# ML estimates for materials that may not exist (not calculations)

When Sr16Zn8GaPt7Au8 (C2/m) is calculated with ML-r2SCAN meta-GGA, the L* is 77.6.
We ran ML-r2SCAN meta-GGA on Mg<sub>3</sub>MnNb<sub>12</sub> (Pmmm, orthorhombic) and found that its L* is 83.5.
When Co2NiPt3 (C2/m) is calculated with ML-r2SCAN meta-GGA, the L* is 85.5.
When Ca2ZnRh7P3 (I-4m2) is calculated with ML-r2SCAN meta-GGA, the L* is 80.3.